{"compound": "tetragonal copper indium aluminum selenide Cu2InAlSe4(101) surface", "space_group": "I-42m, No. 121", "system": "from the bulk band edges", "method": "ML-HSE06", "ionization energy [eV]": 5.69}
{"compound": "interface of β-Fe1.25Sc0.75O3 with β-Al0.25In0.25Ga1.5O3, coherently strained to (001)-oriented β-Ga2O3", "method": "an ML model of a dielectric-dependent hybrid + spin-orbit coupling", "remark": "this method failed a lab check", "valence band lineup (β-Fe1.25Sc0.75O3 measured from β-Al0.25In0.25Ga1.5O3) [eV]": 0.20}
{"compound": "rhombohedral SnP2N2", "space_group": "R-3m, No. 166", "method": "ML-HSE06", "predicted band-gap energy [eV]": 0.41}
{"compound": "trigonal beryllium cobalt arsenide Be2Co31As3", "space_group": "P3, No. 143", "method": "ML-r2SCAN", "bulk elastic modulus [GPa]": 179}
{"compound": "orthorhombic Ag2TlPO4", "space_group": "I222, No. 23", "method": "ML-r2SCAN", "isotopically pure average lattice thermal conductivity at room temperature (r2SCAN, BTE) [W/m·K]": 0.69}
{"compound": "monoclinic HBi2O6Sb(001) surface", "space_group": "P21, No. 4", "method": "ML-r2SCAN+rVV10", "ionization energy [eV]": 6.07}
{"compound": "a-Al2O3 with a Sn3Sc metal gate", "method": "ML-r2SCAN", "remark": "a learned potential made the glass; this method failed a lab check", "effective workfunction Φ_eff [eV]": 3.86}
{"compound": "TmAu(111) (Pm-3m) contact to K2Se(111) (Fm-3m)", "method": "ML-r2SCAN+rVV10 with HSE06 band edges", "remark": "this method failed a lab check; 4f levels left out", "n-type SBH [eV]": -0.03}
{"compound": "orthorhombic thallium silver telluride TlAgTe2", "space_group": "Pmmm, No. 47", "method": "ML-HSE06", "predicted band-gap energy [eV]": 0.00}
{"compound": "orthorhombic Ta3SiB", "space_group": "Cmcm, No. 63", "method": "ML-r2SCAN", "plasma frequency [eV]": 3.24}
{"compound": "amorphous Si22.7Sr8.6Sc5.9O62.8", "method": "ML-r2SCAN", "remark": "a learned potential made the glass", "predicted band gap including tail states [eV]": 4.45}
{"compound": "monoclinic C10H16N4Se3", "space_group": "P21, No. 4", "system": "nitrogen vacancy", "method": "ML-DD-RSH-CAM", "remark": "further charges may be stable", "(0/+) level relative to the valence band maximum [eV]": 1.19}
{"compound": "orthorhombic Si3Ni4As", "space_group": "Pnma, No. 62", "system": "neutral nickel vacancy, in the nickel-rich limit", "method": "ML-r2SCAN", "formation enthalpy [eV]": 1.57}
{"compound": "amorphous In25.5Ge6.9Al6.2O61.4", "method": "ML-r2SCAN+rVV10", "remark": "a learned potential made the glass", "dens. [g/cm3]": 5.95}
{"compound": "Cr(110)/rutile-type GeO2(100) interface", "method": "ML-r2SCAN+rVV10 with HSE06 band edges", "n-type SBH [eV]": 0.19}
{"compound": "SiGe(110) covered by Ti2Ga3", "method": "ML-r2SCAN", "γ_int [J/m2]": 0.77}
{"compound": "Ag with Fe in solid solution (700 K)", "method": "ML-r2SCAN", "free energy of grain boundary segregation [eV]": -0.10}
{"compound": "amorphous Ti53Hf37Mg10 oxide", "method": "ML-r2SCAN+rVV10", "remark": "a learned potential made the glass", "dens. [g/cm3]": 6.13}
{"compound": "amorphous SiSeS (atomic ratio Si:Se:S = 4:11:85)", "method": "ML-r2SCAN+D3", "remark": "a learned potential made the glass", "formation energy [eV atom⁻¹]": -0.04}
{"compound": "monoclinic strontium bismuth selenide SrBiSe3", "space_group": "C2/m, No. 12", "system": "substitutional lithium impurity at the strontium site", "method": "ML-r2SCAN+rVV10 with HSE06 band edges", "remark": "further charges may be stable", "(-/0) level relative to the valence band maximum [eV]": 0.07}
{"compound": "Zr2NbAl", "space_group": "P42/mmc", "system": "(110) surface", "method": "ML-r2SCAN+rVV10", "specific surface energy [J/m2]": 2.13}
{"compound": "amorphous As51Al27Y22 oxide", "method": "an ML model of a learned potential", "dens. [g/cm3]": 3.88}
{"compound": "monoclinic calcium selenide CaSe2", "space_group": "C2/c, No. 15", "method": "ML-r2SCAN", "εs": 15.2}
{"compound": "GeBPO5", "space_group": "P21/c", "system": "interstitial Ge, in the growth that favours it most", "method": "ML-r2SCAN with HSE06 band edges", "remark": "further charges may be stable", "formation energy ΔEf with the Fermi level at the center of the bandgap [eV]": 3.17}
{"compound": "Be4VO5", "space_group": "P3m1", "method": "ML-r2SCAN+U", "predicted band-gap energy [eV]": 2.40}
{"compound": "Sn(110) (I41/amd) grown on Ta5N6(0001) (P63/mcm)", "method": "ML-r2SCAN+rVV10", "remark": "this method failed a lab check", "ideal work of separation [J/m2]": 2.06}
{"compound": "trigonal europium hafnium antimonide Eu3Hf3Sb4", "space_group": "P-31m, No. 162", "method": "ML-HSE06", "predicted band-gap energy [eV]": 0.00}
{"compound": "amorphous SiO2/HfO2 with an oxide layer of 50% Po and 50% Mo", "method": "ML-r2SCAN", "remark": "a learned potential made the glass; this method failed a lab check; the HfO2 is largely crystalline", "Vth shift [V]": -0.810}
{"compound": "triclinic lanthanum cadmium copper phosphide LaCdCuP2", "space_group": "P-1, No. 2", "method": "ML-r2SCAN", "conduction-band effective mass [m₀]": 0.57}
{"compound": "monoclinic CuBa2O2F2", "space_group": "Cc, No. 9", "method": "ML-HSE06", "electronic part of the relative permittivity (εel)": 3.41}
{"compound": "BAs(001) covered by TaCr2", "method": "ML-r2SCAN", "γ_int [J/m2]": 1.32}
{"compound": "interface of Zn0.4375Cd0.125Mg0.4375S0.125Se0.8125Te0.0625 with GaSb0.125P0.875, coherently strained to (001)-oriented Si0.75Ge0.25", "method": "ML-HSE06 + spin-orbit coupling", "remark": "this method failed a lab check", "valence band lineup (Zn0.4375Cd0.125Mg0.4375S0.125Se0.8125Te0.0625 measured from GaSb0.125P0.875) [eV]": -0.76}